Estimates, from a fitted model

For each compound: ML-estimated atomic volume [Å³/atom]; ML-estimated thermal conductivity [W/m·K]; ML-estimated compression modulus [gigapascals]; ML-estimated formation enthalpy [eV/atom]; ML-estimated melting temperature [kelvins]
GdSnO, 20.8 12 71 -2.33 1684
VNaH2O4, 11.23 2.0 35 -1.85 711
Na2VHO4, 12.49 2.1 41 -2.11 916
SrMgO2, 13.43 5.7 110 -3.03 2241
TiAl4Si2O9F6, 11.00 4.3 120 -3.47 1393
K2Cu2GeS4, 22.1 1.2 35 -0.85 1117
Ge6B4O7 [Im-3m, no. 229], 15.58 15 43 -1.47 1001
Cu4N4Se10Zn [P21/c], 22.3 1.4 27 0.12 647